Output of a DFT surrogate.

At the ML-r²SCAN+rVV10 level, the Cr (110)/Ga-ended Ti2GaC (0001) interface shows a spacing of 2.19 Å.

At the ML-r²SCAN+rVV10 level, La10SeS2N6 in #125 shows a mean sound speed of 3.07 km/s.